Formula & Symmetry & System & Method & Result \\
\hline
Ag$_{3}$In$_{5}$K$_{2}$Se$_{7}$O$_{3}$ & P$\bar{1}$ & temperature: 300 & ML-r²SCAN & Tr(κ$_{L}$)/3 of the isotopically pure material at room temperature (BTE, r2SCAN functional) 0.41 W/(m·K) \\
actinium rhodium hydride AcRhH$_{6}$ & R$\bar{3}$m & temperature: 300 & ML-r²SCAN & Tr(κ$_{L}$)/3 of the isotopically pure material at room temperature (BTE, r2SCAN functional) 8.6 W/(m·K) \\
Li$_{2}$BaZnP$_{2}$O$_{8}$ & P$\bar{3}$ & T/K = 300 & ML-r²SCAN & isotope-pure lattice thermal conductivity (LTC) 2.36 W/(m·K) \\
potassium protactinium uranium arsenide K$_{3}$PaU$_{2}$As$_{6}$ & C2/m & temperature: 300 & ML-r²SCAN+rVV10 & Tr(κ$_{L}$)/3 of the isotopically pure material at room temperature (BTE, r2SCAN functional) 3.5 W/(m·K) \\
ZnBe$_{5}$RbSiTe$_{7}$ & I4$_{1}$md & T/K = 300 & ML-r²SCAN+rVV10 & isotope-pure lattice thermal conductivity (LTC) 2.17 W/(m·K) \\
actinium nickel manganese oxide Ac$_{2}$NiMnO$_{6}$ & R$\bar{3}$ & T/K = 300 & ML-r²SCAN & isotope-pure lattice thermal conductivity (LTC) 2.68 W/(m·K) \\
strontium sulfate & P2$_{1}$/c & T/K = 300 & ML-r²SCAN & isotope-pure lattice thermal conductivity (LTC) 1.63 W/(m·K) \\
iron scandium neptunium oxide FeSc$_{2}$NpO$_{8}$ & Cmmm & T/K = 300 & ML-r²SCAN+U & isotope-pure lattice thermal conductivity (LTC) 7.6 W/(m·K) \\
barium indium phosphide Ba$_{3}$In$_{2}$P$_{4}$ & Pnnm & - & ML-r²SCAN+rVV10 & Tr(κ$_{L}$)/3 of the isotopically pure material at room temperature (BTE, r2SCAN functional) 2.19 W/(m·K) \\
vanadium molybdenum oxide V$_{3}$MoO$_{6}$ & Cm & T/K = 300 & ML-r²SCAN & isotope-pure lattice thermal conductivity (LTC) 12.2 W/(m·K) \\
lithium barium phosphide Li$_{3}$BaP$_{2}$ & C2/m & temperature: 300 & ML-r²SCAN+D4 & Tr(κ$_{L}$)/3 of the isotopically pure material at room temperature (BTE, r2SCAN functional) 2.04 W/(m·K) \\
In3PS3 & Pmn21 & at 300 K & ML-r²SCAN+rVV10 & isotope-pure lattice thermal conductivity (LTC) 3.3 W/(m·K) \\
Cs$_{4}$OCl$_{2}$ & Cmmm & temperature: 300 & ML-r²SCAN & Tr(κ$_{L}$)/3 of the isotopically pure material at room temperature (BTE, r2SCAN functional) 0.55 W/(m·K) \\
Ba$_{2}$AlO$_{5}$B & Pbam & temperature: 300 & ML-r²SCAN & Tr(κ$_{L}$)/3 of the isotopically pure material at room temperature (BTE, r2SCAN functional) 1.90 W/(m·K) \\
calcium hafnium vanadium oxide CaHfV$_{2}$O$_{8}$ & I$\bar{4}$m2 & T/K = 300 & ML-r²SCAN & isotope-pure lattice thermal conductivity (LTC) 4.8 W/(m·K) \\
lanthanum platinum oxide La$_{2}$Pt$_{2}$O$_{7}$ & Fd$\bar{3}$m & T/K = 300 & ML-r²SCAN & isotope-pure lattice thermal conductivity (LTC) 12.4 W/(m·K) \\